Formula	Space group	Case	Method	Remark	Result
amorphous Si4Ge11As67S18	-	-	an ML model of a learned potential	-	ρ 4.1 g cm⁻³
a-La0.7Ti0.3ON0.43/monolayer MoS2	-	-	ML-r2SCAN with hybrid band edges	a learned potential made the glass; this method failed a lab check	conduction band offset (La0.7Ti0.3O1N0.43 relative to MoS2) 2.7 eV
InSb–In0.4375Ga0.5625As0.25Sb0.75 heterointerface (substrate: GaSb(001))	-	-	ML-HSE06 + spin-orbit coupling	this method failed a lab check	conduction-band offset (In0.4375Ga0.5625As0.25Sb0.75 minus InSb) -0.2 eV
BeHg2Te3(110)	Cmc21	from the bulk band edges	ML-HSE06	-	ionization potential 5.3 eV
BaHgGa	P-6m2	-	ML-r²SCAN	-	shear modulus G 17 GPa
Ni5Cu10Y4Dy2Ge9	P4mm	-	ML-r²SCAN	-	enthalpy of formation -0.5 eV/atom
Y2Se3 (yttrium(III) selenide)	Fddd	Y-site vacancy	ML-r2SCAN+rVV10 with HSE06 band edges	further charges may be stable	(0/1−) defect level above the top of the valence band 0.5 eV
crystalline Hf3BaN4 in contact with a-HfO2, with 7 interfacial O atoms per nm²	-	-	ML-r²SCAN	a learned potential made the glass	unrelaxed work of adhesion 4.1 J/m^2
CsK2HoP2O8	R3m	(10-14) surface, from the bulk band edges	ML-HSE06	4f levels left out	ionization potential 6.3 eV
La2V2Ge3	P2/m	(001) surface	ML-r²SCAN	-	E_surf 1.1 J/m^2
Hg impurity in W at T = 900 K	-	-	ML-r²SCAN	-	free energy of grain boundary segregation -1.7 eV
Ca2YBiO6	R-3	-	ML-r²SCAN	without LO-TO splitting	highest optical phonon frequency at Γ 659 1/cm